Machine-learning estimates, not calculations

## 4H-SiC, first-neighbour pair formed by O substituting for Si and one Cl atom in an interstitial position
surrogate HSE06 results
association energy for O_Si(+1) + Cl_i(+1) → O_Si–Cl_i(+2): 1.26 eV

## α-Al2O3, Fe_Al-V_Al pair
surrogate HSE06 results
remark: shallow levels aren't counted
thermodynamic charge transition level (-3/-4) from the valence band: 5.61 eV